Estimates, from a fitted model

ML-estimated thermal conductivity [W/(m K)]:
LaN6Nb3 = 4.3
Tb2.7Gd0.3Mg0.5SiS7 = 1.0
In2S7Si2 = 1.6
Ho(InS2)3 = 1.2
SnGaCS3 = 1.4
As6CdSn6Ti = 4.0
AgOPrSe = 1.6
Na2Se4SiSr = 1.1
CsLu0.23Y0.77F4 = 1.5
Al5Ho3O12 = 9
BeP2Sn = 19
BeAl1.97Cr0.03O4 = 27
PbTe0.9965Br0.0035 = 2.1
S7Sn2Sr3 = 1.1
strontium thioaluminate = 2.3
Ca4NdO12Sc3 = 2.7
RbTeAg = 1.0
LiY0.7Lu0.3F4 = 4.3
Na2O3Ti = 2.9
Cd0.09Mg0.91O = 8
BiCsTe2 = 0.57
Ir2PTe2 = 5.1
AsCoH4O6 = 2.2
HgIOPd = 1.7